IrPd14Sc7Sr7Ti5 [Fdd2] by ML-DFT-r2SCAN => plasma frequency 1.8 eV
Al14GaMn [P4/mmm] by ML-DFT-r2SCAN => plasma frequency 6.8 eV
C5Ni2Th4 [Pmmm] by ML-r2SCAN, from the Fermi surface => mean plasma frequency 3.0 eV
Nb2Si6TiV5 [P-1] by ML-DFT-r2SCAN => plasma frequency 2.4 eV